Estimated by a model fitted to DFT

We ran surrogate r2SCAN on diffusion of the Ta_C-V_C complex in rock-salt TiC and found that its migration barrier is 5.4 eV.

We ran ML-r2SCAN on migration of the Mn interstitial in ordered zinc-blende In0.5Ga0.5As (+1 charge state) and found that its migration barrier is 0.39 eV.

When migration of the P interstitial in 3C-SiC (+3 charge state) is calculated with estimated r2SCAN, the migration barrier is 2.47 eV.

We ran surrogate r2SCAN on migration of the C interstitial in diamond-cubic Ge (-2 charge state) and found that its migration barrier is 0.64 eV.

We ran surrogate HSE06 on migration of the S interstitial in bixbyite Y2O3 (+2 charge state) and found that its migration barrier is 1.64 eV.

When diffusion of the Y_B-V_B complex in zinc-blende BAs (+1 charge state) is calculated with ML-estimated HSE06, the migration barrier is 4.41 eV.

When Mn migration by the interstitial mechanism in GeO2 in P42/mnm (rutile, charge 0) is calculated with ML-estimated HSE06, the migration barrier is 0.37 eV.

When migration of the C interstitial in β-Si3N4 (-2 charge state) is calculated with estimated r2SCAN, the migration barrier is 1.02 eV.

We ran estimated r2SCAN on C migration by the interstitial mechanism in In2O3 in Ia-3 (bixbyite, charge -2) and found that its migration barrier is 1.83 eV.

We ran ML-estimated r2SCAN on diffusion of the N_Al-V_Al complex in fcc Al and found that its migration barrier is 1.53 eV.

When Co migration by the interstitial mechanism in HfO2 in Pca21 (polar orthorhombic, charge +1) is calculated with ML-estimated HSE06, the migration barrier is 2.13 eV.

We ran ML-predicted r2SCAN on migration of the Mn interstitial in zinc-blende ZnSe (neutral) and found that its migration barrier is 0.47 eV.

When Ta migration by the interstitial mechanism in TiO2 in I41/amd (anatase, charge +3) is calculated with ML-estimated r2SCAN, the migration barrier is 1.84 eV.

We ran ML-r2SCAN on diffusion of the Ge_Zn-V_Zn complex in wurtzite ZnO (neutral) and found that its migration barrier is 1.72 eV.

When migration of the Pd interstitial in zinc-blende GaAs (+2 charge state) is calculated with ML-predicted r2SCAN, the migration barrier is 0.67 eV.

When migration of the Si interstitial in θ-Al2O3 (+2 charge state) is calculated with surrogate r2SCAN, the migration barrier is 0.95 eV.

We ran ML-r2SCAN on Mn migration by the interstitial mechanism in GaSb in F-43m (zinc-blende, charge 0) and found that its migration barrier is 0.36 eV.

When migration of the Ge interstitial in tetragonal ZrO2 (neutral) is calculated with estimated r2SCAN, the migration barrier is 1.37 eV.

We ran ML-r2SCAN on Te migration by the vacancy mechanism in GaP in F-43m (zinc-blende, on P's site, paired with a vacancy of P, charge -2) and found that its migration barrier is 3.16 eV.

We ran ML-estimated r2SCAN on migration of the C interstitial in zircon-type HfSiO4 (+2 charge state) and found that its migration barrier is 1.85 eV.

When migration of the W interstitial in rhombohedral YOF (+4 charge state) is calculated with ML-HSE06, the migration barrier is 2.11 eV.

When diffusion of the Cd_N-V_N complex in rock-salt ZrN is calculated with ML-predicted r2SCAN, the migration barrier is 3.69 eV.

We ran ML-estimated r2SCAN on migration of the Ge interstitial in zinc-blende BN (+2 charge state) and found that its migration barrier is 2.72 eV.

We ran ML-estimated r2SCAN on F migration by the vacancy mechanism in BeO in P63mc (wurtzite, on O's site, paired with a vacancy of O, charge -1) and found that its migration barrier is 5.18 eV.